Properties predicted by machine learning for possibly hypothetical materials (not calculations).

ML-r2SCAN run on SrLa2Mg2CeO8 in P4/nbm, (101) surface finished: ionization potential = 4.83 eV